A fitted model's guesses for materials that may not exist.

[ML-PBE0] In₈MgAg₇F₃₂ [I422, tetragonal]: E_form = -2.22 eV atom⁻¹